Predictions of a model fitted to DFT for real and hypothetical materials (not simulated directly).

ML-r²SCAN+rVV10 run on orthorhombic Sr₅As₂O₂ (Ima2, no. 46) finished: effective mass of electrons = 0.273 m0
ML-r²SCAN+rVV10 run on Li2InAlS4 (I-4) finished: effective mass of electrons = 0.42 m0
ML-r2SCAN run on triclinic Ba₂KCuF₈ (P1̄, no. 2) finished: effective mass of electrons = 18.2 m0
ML-r²SCAN+rVV10 run on rhombohedral KPaAs₂ (R3̄m, no. 166) finished: effective mass of electrons = 9.4 m0